Estimates, from a fitted model

ML-estimated ΔH_f [eV/atom]
Ag3BiS3: -0.21
Lu$_{2}$P$_{2}$C$_{12}$Se$_{3}$O$_{20}$: -1.4
Sr$_{6}$Mg$_{7}$F$_{26}$: -4.0
RbGa: -0.17
NaTiGaH$_{2}$O$_{5}$ [Imma, orthorhombic]: -2.2
NiN6: 0.61
HBrO$_{3}$: -0.25
Ba$_{2}$EuBr$_{7}$: -2.4
Ta$_{2.7}$Sb$_{0.3}$Bi$_{7}$O$_{18}$: -1.9
BaBi$_{3}$S$_{3}$Br$_{5}$: -1.0
RbLuCl$_{4}$: -2.5
In$_{0.8}$Ga$_{1.2}$Se$_{3}$: -0.75
TlBr$_{3}$: -0.58
NaCs2TbBr6: -2.2
KGdNbCO$_{5}$: -2.6
V3.7Se0.3: -0.16